Machine-learning estimates, not calculations

Crystal; Symmetry; System; Method; Remark; Result
sapphire (aluminum oxide); -; interstitial lithium adjacent to aluminum-site boron; ML-HSE06 hybrid DFT; -; Eb for Fermi energy at the valence band edge (positive = bound) -0.07 eV
wurtzite gallium(III) nitride; P6_3mc; native nitrogen interstitial adjacent to gallium-site niobium; ML-predicted HSE06 hybrid DFT; -; Eb for neutral defects (positive = bound) 2.04 eV
o-hafnia; Pca2_1; interstitial copper adjacent to hafnium-site tungsten; surrogate HSE06 hybrid DFT; shallow levels aren't counted; double donor level (2+/1+) above Ev 3.25 eV
zinc blende gallium(III) phosphide; -; interstitial hydrogen adjacent to phosphorus-site chlorine; surrogate HSE06 hybrid DFT; -; Eb for Fermi energy at the valence band edge (positive = bound) -0.62 eV
c-silicon; -; interstitial vanadium adjacent to interstitial nitrogen; surrogate HSE06 hybrid DFT; -; Eb for neutral defects (positive = bound) 2.41 eV
4H-silicon carbide; -; carbon-site scandium adjacent to silicon-site gallium; surrogate HSE06 hybrid DFT; shallow levels aren't counted; donor level (1+/0) above Ev 1.11 eV
α-quartz silicon dioxide; P3_221; interstitial copper adjacent to interstitial copper; surrogate HSE06 hybrid DFT; -; Eb for Cu_i^• + Cu_i^•• -> (Cu_i–Cu_i)^••• (positive = bound) -1.39 eV
Y3Al5O12; Ia-3d; Ge migration by the interstitial mechanism, garnet, charge +2; ML-estimated HSE06 hybrid DFT; -; migration barrier 1.01 eV
monoclinic zirconium dioxide; P2_1/c; zirconium-site beryllium adjacent to zirconium-site beryllium; ML-estimated HSE06 hybrid DFT; -; Eb for Be_Zr′′ + Be_Zr′′ -> (Be_Zr–Be_Zr)′′′′ (positive = bound) -0.31 eV
bixbyite indium(III) oxide; -; indium-site lanthanum adjacent to oxygen-site gallium; estimated HSE06 hybrid DFT; -; Eb for Ga_O^••••• + La_In^× -> (Ga_O–La_In)^••••• (positive = bound) 0.45 eV
zincite (zinc(II) oxide); -; zinc-site tin adjacent to zinc-site beryllium; ML-estimated HSE06 hybrid DFT; shallow levels aren't counted; double donor level (2+/1+) above Ev 2.31 eV
rhombohedral LAO; -; interstitial hydrogen adjacent to aluminum-site gallium; ML-HSE06 hybrid DFT; shallow levels aren't counted; transition level (1+/1-) above Ev 4.27 eV